amorphous As11S19Sb50Se20 by ML-r2SCAN with HSE06's shift (remark: a learned potential made the glass; this method failed a lab check) -> predicted Tauc bandgap E_g 0.7 eV
amorphous Ge17Hf6Se77 by ML-r2SCAN with HSE06's shift (remark: a learned potential made the glass; this method failed a lab check) -> predicted Tauc bandgap E_g 1.7 eV
amorphous Ge52S16Se32 by ML-r2SCAN with HSE06's shift (remark: a learned potential made the glass; this method failed a lab check) -> predicted Tauc bandgap E_g 0.8 eV
amorphous Sb4Se78Si18 by ML-r2SCAN with HSE06's shift (remark: a learned potential made the glass; this method failed a lab check) -> predicted Tauc bandgap E_g 1.7 eV